Estimates for ideal, clean interfaces

trigonal Co<sub>2</sub>AlSi<sub>2</sub>(11-20) on hexagonal TaSi<sub>2</sub>(10-10); ML-r2SCAN+rVV10; work of separation (WoS): 3.44 J/m^2
rhombohedral La<sub>2</sub>GeI<sub>2</sub>(0001) on tetragonal MgH<sub>2</sub>(101); ML-r2SCAN+rVV10; work of separation (WoS): 0.17 J/m^2
tetragonal V<sub>5</sub>Si<sub>3</sub>(110) on monoclinic Pt<sub>3</sub>Si(10-1); ML-r2SCAN+rVV10; work of separation (WoS): 4.4 J/m^2
monoclinic Ni<sub>3</sub>Sn<sub>4</sub>(001) on cubic Cr(110); ML-r2SCAN+rVV10; work of separation (WoS): 3.26 J/m^2
orthorhombic GdScO<sub>3</sub>(001) on orthorhombic YFeO<sub>3</sub>(001); ML-r2SCAN+rVV10; work of separation (WoS): 3.51 J/m^2
P4/mmm TiAlN2(001) [rock salt (100)] on R-3m KYS2(10-14); ML-r2SCAN+rVV10 (remark: this method failed a lab check: work of separation); work of separation (WoS): 0.87 J/m^2
orthorhombic Sr<sub>2</sub>Ge(001) on tetragonal Sr<sub>4</sub>P<sub>2</sub>O(110); ML-r2SCAN+rVV10; work of separation (WoS): 0.69 J/m^2
cubic Rb<sub>2</sub>TeCl<sub>6</sub>(100) on hexagonal GaN(10-10); ML-r2SCAN+rVV10; work of separation (WoS): 0.45 J/m^2
cubic PbTiO<sub>3</sub>(110) on rhombohedral KPrO<sub>2</sub>(10-14); ML-r2SCAN+rVV10; work of separation (WoS): 0.91 J/m^2
I4/mmm TiH2(112) on P4/mmm PdHg(110); ML-r2SCAN+rVV10; work of separation (WoS): 1.85 J/m^2
hexagonal TaGe<sub>2</sub>(10-11) on cubic Au(100); ML-r2SCAN+rVV10; work of separation (WoS): 2.48 J/m^2
cubic Mo<sub>3</sub>Ge(110) on orthorhombic BaTiO<sub>3</sub>(010); ML-r2SCAN+rVV10 (remark: this method failed a lab check: work of separation); work of separation (WoS): 2 J/m^2
Mg(0001) deposited on NiGe(011) (MnP type); ML-r2SCAN+rVV10 (remark: this method has passed no lab check, and failed one on pairs that react); interfacial cleavage energy: 1.92 J/m^2
cubic TaC(100) on trigonal SrSb<sub>2</sub>O<sub>6</sub>(11-20); ML-r2SCAN+rVV10 (remark: this method failed a lab check: work of separation); work of separation (WoS): 2.33 J/m^2
tetragonal Nb<sub>4</sub>O<sub>5</sub>(101) on tetragonal WSi<sub>2</sub>(001); ML-r2SCAN+rVV10; work of separation (WoS): 2.39 J/m^2
hexagonal Cr<sub>2</sub>AlC(0001) on orthorhombic AlGaN<sub>2</sub>(010) [wurtzite (10-10)]; ML-r2SCAN+rVV10 (remark: this method failed a lab check: work of separation); work of separation (WoS): 2.88 J/m^2
trigonal Co<sub>2</sub>AlSi<sub>2</sub>(11-20) on cubic Co<sub>2</sub>MnGa(110); ML-r2SCAN+rVV10; work of separation (WoS): 3.93 J/m^2
cubic Ca<sub>3</sub>PN(100) on tetragonal Ba<sub>2</sub>ZrO<sub>4</sub>(001); ML-r2SCAN+rVV10; work of separation (WoS): 0.88 J/m^2
tetragonal PaAs<sub>2</sub>(001) on orthorhombic Ag<sub>2</sub>SO<sub>4</sub>(011); ML-r2SCAN+rVV10 (remark: this method failed a lab check: work of separation); work of separation (WoS): 1.43 J/m^2
R-3c LaCuO3(01-12) on Cmc21 Bi2GeO5(100); ML-r2SCAN+rVV10 (remark: this method failed a lab check: work of separation); work of separation (WoS): 2.33 J/m^2
V(110) deposited on ZrSi(111) (FeB type); ML-r2SCAN+rVV10 (remark: this method has passed no lab check, and failed one on pairs that react); interfacial cleavage energy: 3.89 J/m^2
cubic HoS(100) on cubic TbMg(100); ML-r2SCAN+rVV10; work of separation (WoS): 1.98 J/m^2
hexagonal Os(0001) on cubic Mo<sub>3</sub>Ga(100); ML-r2SCAN+rVV10; work of separation (WoS): 5.13 J/m^2
hexagonal Ru(10-10) on orthorhombic BiInO<sub>3</sub>(100); ML-r2SCAN+rVV10 (remark: this method failed a lab check: work of separation); work of separation (WoS): 2.24 J/m^2
cubic Sr<sub>3</sub>SnO(100) on orthorhombic HfSi<sub>2</sub>(010); ML-r2SCAN+rVV10; work of separation (WoS): 2.23 J/m^2
P4/mmm TiAl(110) on P63/mmc TaS2(0001); ML-r2SCAN+rVV10; work of separation (WoS): 2.11 J/m^2
I4/mmm TiAl3(001) on F-43m TiNiSn(100); ML-r2SCAN+rVV10 (remark: this method failed a lab check: work of separation); work of separation (WoS): 3.24 J/m^2
orthorhombic Fe<sub>3</sub>C(010) on trigonal SrSb<sub>2</sub>O<sub>6</sub>(10-11); ML-r2SCAN+rVV10 (remark: this method failed a lab check: work of separation); work of separation (WoS): 2.41 J/m^2
Im-3m Nb(100) on I-42m Ag2BaGeS4(001); ML-r2SCAN+rVV10 (remark: this method failed a lab check: work of separation); work of separation (WoS): 2.95 J/m^2
tetragonal RuO<sub>2</sub>(110) on rhombohedral CaGa<sub>2</sub>As<sub>2</sub>(11-20); ML-r2SCAN+rVV10 (remark: this method failed a lab check: work of separation); work of separation (WoS): 2.22 J/m^2
cubic TmAu(110) on trigonal Ta<sub>2</sub>N(10-10); ML-r2SCAN+rVV10; work of separation (WoS): 3.04 J/m^2
monoclinic Ta<sub>2</sub>Se<sub>3</sub>(10-1) on cubic LaSn<sub>3</sub>(110); ML-r2SCAN+rVV10; work of separation (WoS): 0.87 J/m^2